Crystal & Space group & System & Method & Remark & Result \\
\hline
Ni3Sr2Sn2 & R-3m & - & ML-r2SCAN & - & plasma energy 3.85 eV \\
Pd$_2$Ga on an InGaAs$_2$(001) substrate & - & - & ML-r2SCAN & - & interface energy per unit area 0.84 J/m2 \\
Ca$_3$SeO$_6$ & P2$_1$/c & - & ML-PBEsol+U & - & electronic part of the relative permittivity (ε$_{el}$) 3.96 \\
ZnGa4Sb & C2/c & - & ML-r2SCAN & - & predicted E$_g$ 0.00 eV \\
amorphous Ta47Ti30Te23 oxide & - & - & ML-r2SCAN+rVV10 & a learned potential made the glass & E-modulus 83 GPa \\
SrCa$_2$Po$_6$Te$_3$O$_{21}$ & P2$_1$/c & - & ML-r2SCAN & - & electron band mass 1.13 m_e \\
GeCl$_2$F$_{10}$ & P2$_1$/c & - & ML-r2SCAN+rVV10 & without LO-TO splitting & ω$_{max}$(Γ) 790 cm⁻¹ \\
Sr$_3$RuSb$_3$ & P1 & - & ML-r2SCAN+rVV10 & - & modulus of rigidity 20.6 GPa \\
ML SnO contacted by Ir(111) & - & - & ML-r2SCAN+rVV10 with HSE06 band edges & this method failed a lab check & electron barrier height 1.73 eV \\
Mg$_3$Fe$_8$O$_{14}$(OH)$_2$ & Cm & - & ML-r2SCAN+U & - & predicted E$_g$ 1.88 eV \\
Gd2H2BrCl3 & P3m1 & - & ML-HSE06 & - & predicted E$_g$ 5.01 eV \\
junction between In$_x$Ga$_{1-x}$As (x = 0.25) and AlAs$_{1-x}$Sb$_x$ (x = 0.5) grown on AlSb(001) & - & - & ML-HSE06 with spin–orbit coupling & this method failed a lab check & valence band offset E$_v$(first layer) − E$_v$(second layer) 0.28 eV \\
GdNiSb & F$\bar{4}$3m & - & ML-HSE06 & - & electronic part of the relative permittivity (ε$_{el}$) 16.0 \\
La$_2$CoSb$_3$ & Ibca & - & ML-r2SCAN+rVV10 & - & plasma energy 2.26 eV \\
YZrSc$_2$Ru$_2$ & Cmcm & - & ML-HSE06 & - & predicted E$_g$ 0.00 eV \\
TiIr$_3$ on an In$_2$AsP(001) substrate & - & - & ML-r2SCAN with HSE06 band edges & this method failed a lab check & electron barrier height 0.06 eV \\
NbCrN on Si(111) & - & - & ML-r2SCAN with HSE06 band edges & this method failed a lab check & electron barrier height 0.45 eV \\
Ca3Sr2Ge2N6 & C2/c & (110) surface & ML-r2SCAN & - & E$_{surf}$ 1.05 J/m2 \\
junction between LaGa$_x$Y$_{1-x}$O$_3$ (x = 0.25) and CaSnO$_3$ grown on LaGaO$_3$(001) & - & - & an ML model of a dielectric-dependent hybrid with spin–orbit coupling & this method failed a lab check & valence band offset E$_v$(first layer) − E$_v$(second layer) 0.92 eV \\
junction between In$_{0.25}$Al$_{0.3125}$Ga$_{0.4375}$N and Al$_x$Ga$_{1-x}$N (x = 0.75) grown on AlN(0001) & - & - & ML-HSE06 with spin–orbit coupling & this method failed a lab check & conduction band offset E$_c$(second layer) − E$_c$(first layer) 1.37 eV \\
K$_2$ZnH$_3$Cl$_3$ & Fm$\bar{3}$m & - & ML-r2SCAN & - & K$_0$ 21.3 GPa \\
UWN2 & R-3m & (10-14) surface & ML-r2SCAN & - & vacuum work function 2.71 eV \\
Fm-3m CdF2(110) on P63/mmc MoS2(0001) & - & - & ML-r2SCAN+rVV10 with HSE06 band edges & - & valence band offset E$_v$(film) − E$_v$(substrate) -2.96 eV \\
NaGaNi2F8 & P21 & at 300 K & ML-r2SCAN+U & - & lattice thermal conductivity κ$_{pure}$ of isotopically pure material 3.19 W/m·K \\
Sr$_2$Si$_4$O$_9$F$_2$ & C2/m & (11$\bar{2}$) slab, from the bulk band edges & ML-HSE06 & - & ionization energy 8.45 eV \\
Sc$_4$Be$_3$Si$_5$ & P$\bar{6}$m2 & - & ML-r2SCAN & - & formation energy from the elements -0.61 eV atom⁻¹ \\
Sr$_4$S$_3$H & Cmmm & (201) slab & ML-r2SCAN & - & vacuum work function 2.05 eV \\
C$_{10}$H$_9$Br$_4$N$_3$Pt & P2$_1$/m & - & ML-r2SCAN+rVV10 & - & predicted E$_g$ 1.55 eV \\
CuAl(001)/CoSb$_3$(110) interface & - & - & ML-r2SCAN+rVV10 with HSE06 band edges & this method failed a lab check & electron barrier height 0.63 eV \\
amorphous Zr oxynitride with 31% N & - & - & ML-r2SCAN & a learned potential made the glass & static dielectric constant ε$_0$ 28.1 \\
interface between Lu$_3$W and amorphous HfO$_2$, with 2 interfacial O atoms per nm² & - & - & ML-r2SCAN & a learned potential made the glass & unrelaxed W$_{sep}$ 4.03 J/m2 \\
Hf$_7$C$_8$ & P$\bar{1}$ & (012) slab & an ML model of the study of adsorption in HSE06 (starting from r2SCAN's structures) & - & DFT-HSE06 adsorption energy of atomic hydrogen -0.71 eV \\